Approximate values from a learned model for real and hypothetical materials (not simulated directly)

Calculations on K2Zn11S12 (P-4m2) with ML-DFT (r2SCAN) yield a cohesion energy of 3.13 eV/atom.
Calculations on PdNiTe (Pnma) with ML-DFT (r2SCAN) yield a lowest bare plasma energy over all polarisations of 3.15 eV.
Calculations on MgNd2TiO6 (P1) with ML-DFT (r2SCAN) yield a mean atomic volume of 12.1 A^3/atom.
Calculations on Rh6CrMo (P-6m2) with ML-DFT (r2SCAN) yield a d(log moment)/d(log volume) of 2.06.